This document contains no calculations or measurements, only machine-learned estimates of what each named method would give. Some random noise has been added.

With exchange and correlation described by estimated r2SCAN, the dopant segregation energy (best interface site relative to the semiconductor interior, negative if the interface is preferred) for an interstitial N atom at the interface of ZrMo2 on Si(001) (remark: an idealized interface) is -2.26 eV.
For the complex formed when the Na_i defect joins the As2V complex in Si (remark: all defects neutral), estimated HSE06 gives the interstitial trapping energy as 2.1 eV.
System: B substituting for Si at the interface between NbPt2 and Si(111) (remark: an idealized interface); functional: estimated r2SCAN; segregation energy (best interface site versus semiconductor bulk, negative values favour pile-up): -0.42 eV.
For a single O interstitial added to a vacancy decorated with three Ga on adjacent substitutional sites in diamond-cubic germanium (Fd$\bar{3}$m), the sequential binding energy (energy with which the preformed neutral cluster holds one further neutral interstitial) at the estimated HSE06 level of theory is about 3.1 eV.
